Surrogate-model predictions

surrogate r2SCAN+rVV10 run on Cu3Au(111) on MgWO4(010) (wolframite structure) (remark: this method failed a lab check: a work of adhesion's change between two substrates) finished: separation work = 0.67 J m-2
surrogate r2SCAN+rVV10 run on P63/mmc Ta4AlC3(0001) on P63/mmc ZrNi3(0001) finished: ideal work of separation (W_sep) = 4.73 J m-2
surrogate r2SCAN+rVV10 run on Pm3̄m NbRh₃ (100) grown on F4̄3m AlSb (100) (remark: this method failed a lab check: work of separation) finished: ideal work of separation (W_sep) = 3.44 J m-2
surrogate r2SCAN+rVV10 run on C2/c Cu₆Sn₅ (001) grown on Fm3̄m CoSi₂ (110) finished: ideal work of separation (W_sep) = 2.38 J m-2